Estimates, from a fitted model

# ML-estimated band gap [eV]; ML-estimated highest phonon frequency [cm-1]; ML-estimated bulk modulus K [gigapascals]; ML-estimated average atomic volume [Å³]
Ca10Si3Ge2: 1.17, 261, 39, 28.1
BaMg2ScSb3: 0.48, 273, 40, 29.6
Hg0.9Cd0.1GaSbSe: 0.43, 235, 55, 28.1
Ho0.5Tm0.5SbO4: 4.12, 791, 160, 12.69
Nd2Ti3PbO10: 3.08, 821, 140, 12.57
KSmGeSe3.4S0.6: 2.27, 335, 25, 28.3
B13C1.95N0.05: 1.50, 1544, 220, 7.60
Cu2VO3(AsO4): 2.49, 1037, 62, 12.44
Eu2GeO4(CO3): 3.34, 1197, 120, 12.35
CaAg2SnS4: 1.74, 359, 42, 23.1
Ca6GaMo3PO19: 3.57, 1058, 80, 13.29
rhombohedral MgGeO2.91Te0.09 (#148): 4.81, 774, 170, 10.57
BaSnS3: 1.69, 342, 53, 24.7
BaLiPO4: 7.37, 1089, 67, 13.49
KNdSiS4: 3.51, 530, 28, 25.2
Mg2AlSbBr4: 2.70, 403, 23, 29.1
RbTa2.76Nb0.24Te2O12: 3.82, 967, 71, 15.19
NaYGe: 0.57, 226, 51, 24.2
CdSiSb2: 0.99, 335, 56, 29.2
CsZnCl2Br: 5.70, 312, 13, 32.1
Gd0.25Dy0.75H3: 2.38, 1546, 80, 9.89
NbCu3S3O: 2.46, 604, 46, 19.12
BBrCa2O3: 5.95, 1467, 65, 15.95
RbCe2CuSe4: 1.55, 212, 38, 28.3
Ba2Sn0.1Ge0.9S4: 3.02, 425, 36, 27.1
Ce2Se4Br2O11: 3.38, 864, 36, 17.43
As2BiKTe6 (P21): 0.47, 215, 23, 32.8
CaNb2P2O11: 3.51, 1192, 90, 12.95
As3RhSi3: 1.24, 451, 110, 18.23
Ba3SrP2O9: 6.52, 1041, 77, 15.33
CeTl2Nb2S7: 1.09, 417, 39, 23.9
Cs3Sb0.58Bi1.42Cl9: 2.88, 306, 15, 33.4